Estimates, from a fitted model

For each compound: ML-estimated Young's modulus [gigapascals]; ML-estimated coefficient of linear thermal expansion [10⁻⁶/K]; ML-estimated formation enthalpy per atom [eV/at.]; ML-estimated bulk modulus B [GPa]; ML-estimated thermal conductivity [W/(m K)]
Co2Te0.99Ge0.01, 81 15.4 -0.08 75 7.6
Lu2Er2Si6Bi2O21, 157 4.2 -3.07 138 2.24
Si₂S, 69 8.4 -0.38 39.0 17.3
Ta₀.₉₃V₀.₀₇C, 513 7.1 -0.71 344 33.1
OsO₂N₁₀H₃, 22.8 25.1 0.20 15.3 2.98
La₃Tb₂Ho₆V₃S₂₄, 90 12.2 -1.98 75 0.78
CaC₂H₁₃N₃, 29.2 23.0 -0.34 18.7 2.07
YbTa₄C₅, 452 7.1 -0.75 288 25.4
Gd₅Mg₅Al₁₂Mn₄Si₆, 149 13.0 -0.44 89 3.21
Ca(HSe)₂, 25.6 17.4 -0.92 20.3 4.17
SmMn₂Si₀.₈₃Ge₁.₁₇, 163 14.0 -0.60 99 3.77
V₃C, 273 7.5 -0.41 223 28.2
Co₀.₄Cu₀.₆, 163 15.9 0.07 150 95
YbGa3C3 [P63/mmc], 213 9.0 -0.19 134 7.4
Au₆Sn₅, 61 16.7 -0.14 85 29.9
Fe₀.₇Mn₀.₃C₀.₉₁ [Fm3̄m, #225], 264 9.3 0.06 192 16.3
Co0.9Sn0.1 [Fm-3m], 199 12.0 -0.02 167 36.1
SnB₆, 198 5.5 0.09 136 41.0
YMg₂C₂, 154 10.3 -0.25 96 17.4
HfS₁.₇₉Se₀.₂₁, 66 11.4 -1.73 40.6 4.41
Ga4Se3, 63 13.8 -0.59 40.5 1.58
Sc₂.₆Ca₀.₄As₂, 123 12.5 -1.34 86 4.90
YbMn2, 97 18.2 -0.10 67 4.28
Ti₃Si₀.₄Ge₀.₆C₂, 317 9.2 -0.90 174 32.0
Al3Re, 221 9.7 -0.33 149 9.3
NbC₀.₆₉₆N₀.₁₇₄, 430 7.7 -0.81 294 33.7
SmAgGe, 130 13.6 -0.68 89 1.99
Ti₀.₈W₀.₂Si, 282 9.5 -0.68 167 11.3
Nb₉.₁Co₃.₉, 187 8.7 -0.12 205 14.1
CsMn3, 34.8 25.6 0.09 23.4 2.68
Ti₂BS, 270 8.7 -1.25 164 31.1
Ba2YPO6, 193 9.0 -3.37 142 3.27